Estimates for ideal, clean interfaces

When cubic TiRu(110) on a cubic HoRh(111) substrate is calculated with ML-r2SCAN+rVV10, the work of separation is 3.66 J m⁻².